Provenance: each value below was estimated by a machine-learned model emulating the named method, and none was calculated or measured. Some random noise has been added.

Next is selenium substituting for Si in the interfacial region of Nb5Si3/SiGe(001) (remark: an idealized interface), where ML-r²SCAN puts the dopant segregation energy at about -2.4 eV.
Density functional theory with ML-r²SCAN puts the segregation energy (energy change on moving the dopant from inside the semiconductor to its most stable interface site) for YNi on Si(001) with the gold interstitial at the interface (remark: an idealized interface) at -3.2 eV.
Estimated segregation energy (dopant energy at the best interface site minus that inside the semiconductor) for substitutional tellurium at the junction of ZrAs (relaxed from COD 9008970) and Si(111) (remark: an idealized interface) (ML-r²SCAN): -0.8 eV.
The table lists the ML-r²SCAN interfacial work of separation (both surfaces relaxed, impurity retained by the one that binds it more strongly) for a layer of TiN(001) on a substrate of polar orthorhombic hafnia-type HfO2(100) with oxygen impurities at 2.4e14 cm⁻² sandwiched between them (remark: not checked against measurements) as about 1.50 J m-2.
The ML-HSE value of the association energy (neutral pair from neutral constituents, positive means attraction) for a F atom occupying an O lattice site adjacent to interstitial F in anatase (O2Ti) is 3.0 eV.
In the ML-HSE description of Y on Si's site next to interstitial Cu in diamond cubic Si (Fd-3m), the complex binding energy for neutral defects (energy released on pairing) is 1.97 eV.
For the separation energy per unit area (after relaxation, impurity kept on the side that minimizes the energy) for the Ru(0001)/baddeleyite-type HfO2(-111) interface with 9.2 atoms of sulfur per square nanometre (remark: not checked against measurements), the ML-r²SCAN value is 0.2 J m-2.
System: one sulfur atom in place of a host Si atom at the SiGe(001) face beneath a layer of YGa2 (relaxed from COD 1523117) (remark: an idealized interface); functional: ML-r²SCAN; segregation energy (energy change on moving the dopant from inside the semiconductor to its most stable interface site): -3.0 eV.
The ML-r²SCAN data give the interfacial dopant segregation energy for a single sodium interstitial at the La (fcc)/Si(111) interface (remark: an idealized interface) as about -0.56 eV.
What does ML-HSE give for the stepwise interstitial binding energy of diamond cubic Si (Fd-3m) containing chromium at an interstitial site attached to a cluster of four Ga substituted next to a vacancy (remark: all defects neutral)? 1.6 eV.
Here the pairing energy for neutral defects (positive means attraction) for vanadium at a substitutional site paired with the F interstitial in α-Ge is given by ML-HSE as 2.3 eV.
For interstitial Cl next to interstitial H in diamond-cubic Ge (Fd-3m), the association energy for neutral defects (isolated defects minus complex) expected from ML-HSE is about 0.9 eV.
For the binding energy (positive if they attract) (between neutral defects) of Mg on Si's site next to interstitial Nb in α-quartz SiO2 (P3221), ML-HSE yields 9.2 eV.
In the case of the W–Fe complex (W_Zn–Feᵢ) in zinc-blende SZn (F4̄3m), the binding energy Eb (isolated defects minus complex) for neutral defects from ML-HSE is about 2.39 eV.
The ML-HSE association energy (neutral defects, energy cost of separating the pair) for a pair made of cobalt at the silicon position and tantalum at the germanium position ($\mathrm{Co_{Si}}$–$\mathrm{Ta_{Ge}}$) in zinc-blende Si$_{0.5}$Ge$_{0.5}$ (an ordered alloy) is 2.3 eV.
